compound  symmetry  case  theory  remark  result
SnAg4La4K2S11  C2/m, no. 12  -  ML-r²SCAN  -  average electron effective mass 0.58 mₑ
FeY2Ge4  Amm2, no. 38  Fe and Y on each other's sites, charge: 0  ML-r²SCAN  -  E_f (close antisite pair) 2.90 eV
BaNiHf  I4mm, no. 107  -  ML-r2SCAN, from the Fermi surface  -  mean free-carrier plasma frequency ωpl 3.29 eV
CoGa5TaSrBaSi  P4mm, no. 99  -  ML-r²SCAN  -  incompressibility 66 GPa
Be4BaGe4O12  P3m1, no. 156  -  ML-r²SCAN  -  average electron effective mass 0.98 mₑ
Ga13ZnAl7Si (10-11)  R3m, no. 160  -  ML-RPBE  -  ΔE_S (RPBE) -1.07 eV
stack with a mixed oxide of ytterbium (75%) and uranium (25%) between amorphous SiO2 and amorphous HfO2  -  -  ML-r²SCAN  a learned potential made the glass; this method failed a lab check; the HfO2 is largely crystalline  gate threshold voltage shift -0.146 V
TiTa3V4 (120)  Pmmm, no. 47  -  ML-r²SCAN  -  vacuum work function 4.13 eV
GaGeTe3  P-31m, no. 162  -  ML-r2SCAN+rVV10  -  average electron effective mass 0.250 mₑ
Ga14As44Te42 glass (at.%)  -  -  an ML model of a learned potential  -  ρ 5.15 g/cc
Ga4MnZnS8  P-4, no. 81  -  ML-r2SCAN+rVV10  -  directionally averaged lattice thermal conductivity κl at 300 K for a monoisotopic composition (Peierls–Boltzmann equation, r2SCAN) 11.7 W/mK
GaBe2PN4 (102)  I-4, no. 82  from the bulk band edges  ML-HSE  -  ionization potential 7.40 eV
(ZrO2)0.51(GeO2)0.469(Ta2O5)0.02 glass  -  -  ML-r2SCAN+rVV10  a learned potential made the glass  ρ 4.98 g/cc
Ta2Te3(20-1) grown on Fe(100)  -  -  ML-r2SCAN+rVV10  this method failed a lab check  work per unit area to separate the interface into two free surfaces 1.29 J/m2
BaTlI3  Cmcm, no. 63  I_i defect  ML-HSE  further charges may be stable  E(0/+1) - E_VBM 1.30 eV
Sr4SbRuO8  Cmmm, no. 65  -  ML-r²SCAN  -  modulus of rigidity (G) 60 GPa
BL Hf2PTe2  -  -  ML-r2SCAN+rVV10  this method failed a lab check  energy per unit area required to separate the layers 0.355 J/m2
ZnCa2Cl2O2  P21/c, no. 14  -  ML-r²SCAN  -  clamped-ion permittivity ε∞ computed with the r2SCAN functional 3.21
CaK2O2  P-3m1, no. 164  -  ML-HSE  -  estimated band-gap energy 3.65 eV
K4Ti4OI12  Cm  -  ML-r2SCAN+U+rVV10  -  average electron effective mass 11.9 mₑ
Sc3Th3Y9As2N14  P21/c, no. 14  -  ML-GW (G0W0 from r2SCAN)  -  estimated band-gap energy 0.82 eV
TaTiCuO5 (101)  P21/m, no. 11  -  an ML model of the study of adsorption in HSE06+D4 (starting from r2SCAN's structures)  -  ΔE_ads of O (HSE06-D4) 1.90 eV
ZnDy2S4  Pnma, no. 62  Co_Zn defect  ML-r2SCAN with HSE06 band edges  further charges may be stable; 4f levels left out  E(0/+1) - E_VBM 0.53 eV
AlTi4N3 MAX phase  -  -  ML-r2SCAN, from the Fermi surface  -  mean free-carrier plasma frequency ωpl 1.90 eV